Estimates, from a fitted model

# ML-estimated thermal conductivity [W m⁻¹ K⁻¹]; ML-estimated Debye temperature [K]
Pr2Cd9Sn3As3P9: 1.63 250
Cu3NbS3.7Se0.3: 3.19 290
NdSiCr3O7: 2.48 510
CdF: 4.55 220
Ga2Si4O11: 8.0 460
MoSF4: 1.35 190
Sb2Se5Sn2: 0.69 190
Ag2Ba2O12Se3: 1.30 260
V3N5: 15.3 630
Rb2Mg3I8: 0.52 120
CsNa5Te3: 1.21 180
La2MnO4: 2.63 380
Tl3Se3N: 0.443 110
Tl3AgS2: 0.455 120
PdP3: 9.7 400
Ca1.95Gd2.05Bi3: 1.31 180